Compound  Functional  Remark  Electron barrier [eV]
MoSi$_2$N$_4$ monolayer contacted by Ru(10$\bar{1}$0)  ML-r²SCAN+rVV10 with HSE06 band edges  this method failed a lab check  0.1
GaTe monolayer contacted by ZrSiSe  ML-r²SCAN+rVV10 with HSE06 band edges  this method failed a lab check  1.3
WSe$_2$ monolayer contacted by Ru(10$\bar{1}$1)  ML-r²SCAN+rVV10 with HSE06 band edges  this method failed a lab check  0.9
TiS$_3$ monolayer contacted by Cu(110)  ML-r²SCAN+rVV10 with HSE06 band edges  this method failed a lab check  0.2
monolayer MoSSe (Se side down) on Tl(10-10)  ML-r²SCAN+rVV10 with HSE06 band edges  this method failed a lab check  0.5
monolayer SnSe on Cr(110)  ML-r²SCAN+rVV10 with HSE06 band edges  this method failed a lab check  0.8
monolayer TiS3 on Nb2CS2  ML-r²SCAN+rVV10 with HSE06 band edges  this method failed a lab check  0.8
Bi$_2$Te$_3$ monolayer contacted by TaC(100)  ML-r²SCAN+rVV10 with HSE06 band edges  this method failed a lab check  -0.9
GeSe monolayer contacted by Ga(010)  ML-r²SCAN+rVV10 with HSE06 band edges  this method failed a lab check  0.9
MoS$_2$ monolayer contacted by NiTe$_2$  ML-r²SCAN+rVV10 with HSE06 band edges  this method failed a lab check  0.5
SnSe monolayer contacted by Co(10$\bar{1}$0)  ML-r²SCAN+rVV10 with HSE06 band edges  this method failed a lab check  0.5
monolayer MoSSe (S side down) on Cu3Au(111)  ML-r²SCAN+rVV10 with HSE06 band edges  this method failed a lab check  0.4
α-In$_2$Se$_3$ monolayer (tetrahedral In down) contacted by MoSi$_2$(110)  ML-r²SCAN+rVV10 with HSE06 band edges  this method failed a lab check  0.1
monolayer SnO on Cu3Au(111)  ML-r²SCAN+rVV10 with HSE06 band edges  this method failed a lab check  1.5
GaS monolayer contacted by Cu(111)  ML-r²SCAN+rVV10 with HSE06 band edges  this method failed a lab check  0.6
GaSe monolayer contacted by TiTe$_2$  ML-r²SCAN+rVV10 with HSE06 band edges  this method failed a lab check  1.6
TiS$_3$ monolayer contacted by TiTe$_2$  ML-r²SCAN+rVV10 with HSE06 band edges  this method failed a lab check  0.4
ZrS$_2$ monolayer contacted by NiAl(110)  ML-r²SCAN+rVV10 with HSE06 band edges  this method failed a lab check  0.4
ZrS$_3$ monolayer contacted by Os(10$\bar{1}$0)  ML-r²SCAN+rVV10 with HSE06 band edges  this method failed a lab check  0.2
GaTe monolayer contacted by Ni(111)  ML-r²SCAN+rVV10 with HSE06 band edges  this method failed a lab check  0.7
MoTe$_2$ monolayer contacted by NbS$_2$  ML-r²SCAN+rVV10 with HSE06 band edges  this method failed a lab check  1.4
HfS$_2$ monolayer contacted by Al(110)  ML-r²SCAN+rVV10 with HSE06 band edges  this method failed a lab check  0.3
Bi$_2$Se$_3$ monolayer contacted by Co(0001)  ML-r²SCAN+rVV10 with HSE06 band edges  this method failed a lab check  -0.8
GeSe monolayer contacted by TaC(100)  ML-r²SCAN+rVV10 with HSE06 band edges  this method failed a lab check  0.4
monolayer HfS2 on Al(111)  ML-r²SCAN+rVV10 with HSE06 band edges  this method failed a lab check  0.3
monolayer TiS3 on Ti2CCl2  ML-r²SCAN+rVV10 with HSE06 band edges  this method failed a lab check  0.3
InSe monolayer contacted by Ru(10$\bar{1}$1)  ML-r²SCAN+rVV10 with HSE06 band edges  this method failed a lab check  1.0
monolayer Bi2Te3 on HfSiS  ML-r²SCAN+rVV10 with HSE06 band edges  this method failed a lab check  -0.3
SnO monolayer contacted by Nb$_2$CS$_2$  ML-r²SCAN+rVV10 with HSE06 band edges  this method failed a lab check  3.1
InSe monolayer contacted by Re(0001)  ML-r²SCAN+rVV10 with HSE06 band edges  this method failed a lab check  0.7
ZrSe$_3$ monolayer contacted by NbC(100)  ML-r²SCAN+rVV10 with HSE06 band edges  this method failed a lab check  0.4
monolayer TiS3 on ZrC(100)  ML-r²SCAN+rVV10 with HSE06 band edges  this method failed a lab check  0.2